Estimates, from a fitted model

For each compound: ML-estimated incompressibility [GPa]; ML-estimated coefficient of thermal conductivity [W m⁻¹ K⁻¹]; ML-estimated formation enthalpy [eV per atom]; ML-estimated characteristic Debye temperature [K]
Ti₀.₃Sc₀.₇ | 65 10 -0.08 360
EuTaO₄ | 170 4.5 -3.44 400
CH5O4P2SBr | 14 1.3 -0.98 250
Co₂B₂S | 170 12 -0.37 550
ZrNi₂Si₂N | 190 16 -0.84 500
In₅Br₉ | 13 0.8 -0.91 110
Si₃Cu | 100 11 -0.01 500
Ca₂MgMn(CO₃)₄ | 100 3.5 -2.28 530
Na₄Si₅O₁₂ | 55 2.8 -2.90 520
GaH₃ [P2₁3, No. 198] | 8 5.0 0.16 260
Tl₆MnTe₄ | 24 0.47 -0.34 110
Ce₅Tl₃ | 44 1.2 -0.44 150
DyFe₂SiN | 160 5.4 -0.81 430
VInCoC | 170 14 -0.17 400
Li₀.₀₃Rb₀.₉₇H [Fm3̄m, No. 225] | 10 2.1 -0.28 190
HoZn₃Pt₂ [Cmmm, No. 65] | 130 31 -0.75 270
Lu₅Si₄ | 90 6.5 -0.83 310
BaFeO2 | 90 3.0 -2.25 340
Au0.33Pd0.67Te2 [P-3m1] | 61 14 -0.22 190
V₀.₇Cr₀.₃ | 190 40 -0.03 430
SbH₄Sb₃ | 14 9 0.17 170
Ba₂In₁₀Se₁₇ | 33 0.58 -0.89 180
YbCo₂Ga₂ | 100 18 -0.44 280
KCaMg₂F₇ | 69 2.6 -3.83 490
MgAgBi3S6 | 50 0.64 -0.52 210
Ni2Mo3C0.33N0.67 | 340 11 -0.19 510
La₂Ti₂Se₇ | 61 0.57 -1.69 230
GdTi₃ | 77 9 -0.05 300
Co₂O₂.₈₈S₀.₁₂ | 190 6.7 -1.36 520
Ba2ZnPN | 48 1.5 -0.84 230
SrP₆O₁₀ [Pc, No. 7] | 27 2.4 -2.31 320
Er₂Mo₂O₇ | 170 3.5 -2.93 470